## ZrAs on 4H-SiC(000-1)
ML-DFT (r2SCAN) results
interfacial energy: 1.99 J/m^2